Predictions of a model fitted to DFT for real and hypothetical materials

Calculations on the (01-18) surface of TlGe3Pb3Se8 (space group R3m) with an ML model of the study of adsorption in HSE06+D4 (starting from r²SCAN's structures) yield an adsorption energy of N by HSE06+D4 of 1.5 eV. Calculations on amorphous La46Sc27Se27 oxynitride with 6% N with ML-hybrid DFT (HSE06) (remark: a learned potential made the glass) yield a predicted gap with tail states of 4.3 eV. With ML-DFT (r2SCAN), we obtain for LaGeSn (space group Pnma) a shear modulus of 26 GPa. With ML-DFT (r2SCAN), we obtain for Au4Sn (space group I4/m) a shear modulus of 13 GPa. Calculations on ScInMo3Se11 (space group P-3m1) with ML-r²SCAN+rVV10 yield a predicted band gap of 0.3 eV. With ML-DFT (r2SCAN), we obtain for Sr2AtO6H (space group P1) an electron effective mass of 0.9 electron masses. Calculations on a neutral oxygen vacancy defect in Li4Mg3Al3Te2O16 (space group C2) (O-rich) with ML-DFT (r2SCAN) yield a formation energy of 0.0 eV. Calculations on KCdBSe3(120) surface (space group Cc) with ML-DFT (r2SCAN) yield an ionization energy of 5.0 eV. With ML-r²SCAN+rVV10 with HSE06 band edges, we obtain for the R-3m SnSb2Te4(0001)/F-43m GaAs(111)A heterojunction, lattice match 3 a valence offset (film less substrate) of -0.3 eV. Calculations on HfTiIr(100) surface (space group Imma) with ML-DFT (r2SCAN) yield a work function of 3.9 eV. Calculations on a film of Pm-3m Pd3Sn(100) on P6_3/mmc WSe2(0001), lattice match 2 with ML-r²SCAN+rVV10 (remark: this method failed a lab check) yield a work of separation of 1.1 J/m². With ML-DD-RSH-CAM, we obtain for a potassium vacancy defect in K3AgTe2 (space group Ibam) (remark: further charges may be stable) a transition level above valence band (+1/0) of 0.4 eV.